Surrogate-model predictions

Q: What does surrogate HSE06 hybrid DFT give for a Sb-for-Zr substitution adjacent to a Zn-for-Hf substitution (Sb_Zr–Zn_Hf) in HZO (HfZrO₄) (Pc, #7) (modeled as an ordered alloy)?
A: The E_bind (neutral pair from neutral constituents, energy released on pairing) is 3.68 eV.

Q: What does ML-HSE06 hybrid DFT give for a N-for-O substitution adjacent to interstitial F (N_O–Fᵢ) in zincite (zinc oxide)?
A: The E_bind (N_O⁻¹ + Fᵢ⁻¹ ⇌ (N_O-Fᵢ)⁻², energy released on pairing) is -0.55 eV.

Q: What does surrogate HSE06 hybrid DFT give for a Cd-for-In substitution adjacent to a Na-for-In substitution (Cd_In–Na_In) in zinc-blende indium phosphide?
A: The E_bind (Cd_In⁻¹ + Na_In⁰ + h⁺ ⇌ (Cd_In-Na_In)⁰, energy released on pairing) is 0.46 eV.

Task: estimate the ML-predicted HSE06 hybrid DFT result for a Fe-for-Al substitution adjacent to a Ti-for-Al substitution (Fe_Al–Ti_Al) in w-aluminum nitride (remark: shallow levels aren't counted).
Answer: acceptor ionization energy (−1/0) 4.06 eV

Q: What does estimated HSE06 hybrid DFT give for a Ga-for-B substitution adjacent to a Si-for-B substitution (Ga_B–Si_B) in h-boron nitride (P6₃/mmc, #194)?
A: The E_bind (Fermi energy at the conduction band edge, energy released on pairing) is 0.15 eV.

Task: estimate the estimated HSE06 hybrid DFT result for a Li-for-Al substitution adjacent to interstitial F (Li_Al–Fᵢ) in α-aluminum oxide (remark: shallow levels aren't counted).
Answer: (−2/−1) charge transition level above the VBM 2.14 eV

Q: What does surrogate HSE06 hybrid DFT give for a Zn-for-Y substitution adjacent to interstitial K (Zn_Y–Kᵢ) in cubic yttria (Ia3̄, #206)?
A: The E_bind (Zn_Y⁰ + Kᵢ⁺¹ ⇌ (Zn_Y-Kᵢ)⁺¹, energy released on pairing) is 0.69 eV.

Q: What does surrogate r2SCAN meta-GGA give for Br diffusing interstitially in zircon-type ZrSiO₄ (q=+1)?
A: The migration barrier is 0.27 eV.

Q: What does surrogate HSE06 hybrid DFT give for Ge on Ga's site next to Sc on Ga's site in β-Ga2O3 (C2/m)?
A: The E_bind (Ge_Ga⁺¹ + Sc_Ga⁰ ⇌ (Ge_Ga-Sc_Ga)⁺¹, energy released on pairing) is 0.04 eV.

Task: estimate the ML-estimated HSE06 hybrid DFT result for a N-for-O substitution adjacent to a Sn-for-Hf substitution (N_O–Sn_Hf) in monoclinic hafnia (P2₁/c, #14) (remark: shallow levels aren't counted).
Answer: (−1/+2) charge transition level above the VBM 1.74 eV

Q: What does ML-HSE06 hybrid DFT give for a substitutional B atom adjacent to interstitial Co (B_Ge–Coᵢ) in α-germanium?
A: The E_bind (B_Ge⁻¹ + Coᵢ⁺¹ ⇌ (B_Ge-Coᵢ)⁰, energy released on pairing) is 0.39 eV.

Q: What does surrogate HSE06 hybrid DFT give for Ba on Si's site next to Re on Si's site in HfSiO4 (I41/amd) (remark: shallow levels aren't counted)?
A: The (+2/+3) charge transition level above the VBM is 1.31 eV.